Properties predicted by machine learning for possibly hypothetical materials.

[ML-r2SCAN] Pt3Cd on amorphous HfO2 (remark: a learned potential made the glass): unrelaxed work of separation = 1.38 J m-2